Estimates from a network trained on simulations for materials that may not exist (not first-principles results).

At the ML-r²SCAN+rVV10 level, amorphous Si38Ge7Se47Te8 (remark: a learned potential made the glass) shows a Young's modulus of 23.0 GPa.
According to ML-r²SCAN+rVV10, amorphous SiB3C1.533N1.133 (density 2.620 g/cm³) (remark: a learned potential made the glass) has a Young's modulus of 284 GPa.